Within ML-DFT (r2SCAN), Hf4Co4TeN4O3 (P63mc) is found to have a R(633 nm) of 39.2 %.

LiMg5Ni4 (I4/m) was studied in ML-DFT (r2SCAN), where its elastic modulus (E) equals 104 GPa.